Na3AsSe3 in Cmcm
functional: ML-r2SCAN+rVV10
formation energy: -0.92 eV per atom

Bi2MnS4 in Pnma, (0 1 1) surface plane, from the bulk band edges
functional: ML-HSE06 hybrid DFT
ionization potential: 5.79 eV

amorphous Cr77N23 at 3.463 g/cm³
functional: ML-r2SCAN+rVV10
remark: a learned potential made the glass
Young's modulus: 407 GPa

Cs3Bi2V3O12 in R-3c
functional: ML-r2SCAN meta-GGA
formation energy: -2.25 eV per atom